Estimates, from a fitted model

# ML-estimated Vickers hardness H_V [GPa]
BiTlO3 3.33
W1.08Mn1.92 10.6
Ta3Ge 9.4
CrDy3S6 (Pnnm, no. 58) 4.32
Hg7Se4Br5 0.408
Ti0.68Mo0.32C 31.5
ordered Sr0.5Ca0.5GeO3 6.8
Ta0.02V0.98C 30.6
PrB2Pd2C (I4/mmm, no. 139) 8.6
HoO1.2N2.8 4.64
Ba2BrN 2.27
Zn0.8Ba0.2F2 (P42/mnm, no. 136) 2.57
Ni3Al2Ge3 6.5
Ag8SiSe6 0.99
TaTiMn 8.9
Li2BaSiTe2S2 (C2, no. 5) 2.49
NdBaAgS3 2.25
AlAgTe4 1.72
CoNiAs 3.03
Zr2Ga0.3In0.7C (P63/mmc) 4.74
La2NiSn12 2.14
Ta2K3Cl13 0.83
YSb2AgS6 1.58
NbHo2.55La0.45O7 8.7